Machine-learning estimates for real and hypothetical materials (not first-principles results)

[ML-r2SCAN+U] BCoF5 (No. 15): effective mass (holes) = 27.3 m_e